Estimates, from a fitted model

Columns: ML-estimated fundamental band gap [eV]; ML-estimated bulk modulus [gigapascals]; ML-estimated Young's modulus [gigapascals]; ML-estimated fusion temperature [kelvin]; ML-estimated formation enthalpy [eV per atom]
Eu₃Sn₂Au₂Se₈: 1.51 42.0 46.8 1100 -1.09
Lu0.6Ce0.4VO4: 2.52 134 133 2000 -3.14
K₂VRbO₄: 3.99 33.2 33.0 1200 -2.34
Fe₅Te₄Cl₂O₁₂: 2.74 53 69 1200 -1.30
AgBS₂: 3.36 79 62 1000 -0.36
KIn(SnSe₃)₂: 1.82 20.4 28.7 910 -0.66
Pb₀.₆Eu₀.₄O: 1.41 44.3 65 1400 -2.07
TmPO₃: 5.64 102 110 1500 -3.19